ML estimates (not first-principles results):

We ran ML-DFT-r2SCAN on Ga₇Ca₂Ge (P4mm) and found that its Debye temperature is 236 K.